Estimated by a model fitted to DFT

compound  space group  system  functional  remark  result
rock-salt MgO  -  substitutional boron on the magnesium sublattice next to a Fe_Mg substitution  estimated HSE06  shallow levels aren't counted  transition level above valence band (-1/-2) 6.46 eV
2H-WSe2  -  Ge replacing a W atom next to a H interstitial  estimated HSE06  shallow levels aren't counted  0/-1 thermodynamic level (from VBM) 0.19 eV
HfO2  Pca21  O monovacancy paired with the K_i defect at nearest-neighbour distance  surrogate HSE06  shallow levels aren't counted  +1/0 charge-state transition energy above the VBM 4.95 eV
cubic Sc2O3  Ia-3  C on O's site next to Ti on Sc's site  surrogate HSE06  shallow levels aren't counted  position of the +5/+3 level above the VBM 2.26 eV
HfZrO4  Pc  Fe_Zr-Sc_Hf complex, an ordered alloy  ML-predicted HSE06  shallow levels aren't counted  0/-1 ionization level above the VBM 1.06 eV
cubic Y2O3  Ia-3  Li on the Y site paired with Zn replacing an Y atom  surrogate HSE06  shallow levels aren't counted  -1/-2 ionization level above the VBM 1.79 eV
c-BN  -  substitutional Mg on the B site paired with substitutional C on the N site at nearest-neighbour distance  ML-estimated HSE06  shallow levels aren't counted  transition level above valence band (0/-1) 1.66 eV
cubic GaP  -  extra N atom between lattice sites immediately neighbouring As occupying one P site  ML-estimated HSE06  shallow levels aren't counted  ε(0/-1) − E_V 1.07 eV
low quartz (SiO2)  -  Cu interstitial paired with an O_i interstitial  estimated HSE06  shallow levels aren't counted  ε(0/-1) referenced to the valence band edge 3.94 eV
silicon  -  O on Si's site next to Zn on Si's site  surrogate HSE06  shallow levels aren't counted  thermodynamic 0/-1 level above the valence band 1.09 eV
beta-Ga2O3  C2/m  interstitial H and substitutional Re on the Ga site side by side  ML-HSE06  shallow levels aren't counted  +2/+1 level, VBM-referenced 3.06 eV
rhombohedral LaAlO3  -  N on O's site next to interstitial Li  ML-predicted HSE06  shallow levels aren't counted  thermodynamic +1/0 level above the valence band 1.73 eV